Output of a DFT surrogate for materials that may not exist.

Task: estimate the ML-DFT (r2SCAN) result for Nb2IrAu [P4/mmm, No. 123].
Answer: longitudinal wave velocity 5.0 km s⁻¹

Task: estimate the ML-r2SCAN+rVV10 result for Zr4Ge5Te2Se4 [R-3m, No. 166].
Answer: longitudinal wave velocity 3.7 km s⁻¹